rhombohedral Ho$_2$Rh$_3$In (space group R-3m); ML-DFT (r2SCAN); intraband plasma frequency 3.89 eV
trigonal AlZn$_3$Fe$_4$Ge (space group P-3m1); ML-DFT (r2SCAN); intraband plasma frequency 3.56 eV
orthorhombic HfSiNi$_2$S$_3$ (space group Pmm2); ML-r2SCAN+rVV10; intraband plasma frequency 1.49 eV
orthorhombic W$_2$PdO$_3$ (space group Pmm2); ML-DFT (r2SCAN); intraband plasma frequency 3.70 eV